- orthorhombic CsBaF3 (Pnma), (110) slab: ML-r2SCAN+rVV10 surface energy γ 0.40 J/m^2
- orthorhombic KBa3SiS3 (Pban), (100) slab: ML-r2SCAN+rVV10 surface energy γ 0.43 J/m^2
- Bi2Ir2O7 (111) on top of Ca3AsN (100): ML-r2SCAN+rVV10 with HSE06 band edges (remark: this method failed a lab check) n-SBH 1.36 eV
- orthorhombic Ir3Pt3Ga2Bi4 (Amm2), neutral platinum monovacancy (V_Pt), Pt-rich: ML-r2SCAN+rVV10 energy of formation 0.62 eV
- Tl(0001) on Sr-ended SrHfO3(101) (orthorhombic perovskite structure): ML-r2SCAN+rVV10 with HSE06 band edges n-SBH 2.74 eV
- tetragonal Ba3BeSe4 (I-42m): ML-HSE06 predicted E_gap 2.58 eV
- hexagonal Y3CuGeS7 (P63), sulfur-site nitrogen (N_S): ML-HSE06 (remark: further charges may be stable) acceptor ionization energy (0/-) 0.61 eV
- monoclinic In5Os(BiO3)6 (C2/m): ML-HSE06 predicted E_gap 1.67 eV
- monoclinic C15H13FN2O (P21): ML-r2SCAN+rVV10 predicted E_gap 3.28 eV
- monoclinic ZnCuTe2 (Cm): ML-r2SCAN+rVV10 (remark: without LO-TO splitting) highest-frequency Γ mode without LO–TO splitting 198 cm⁻¹
- amorphous Al2O3-Sc2O3 (molar ratio 83:17): ML-r2SCAN (remark: a learned potential made the glass) predicted band gap Eg including band-tail states 4.19 eV
- orthorhombic CoP2 (cobalt diphosphide) (Pnnm): ML-r2SCAN E_form -0.47 eV/atom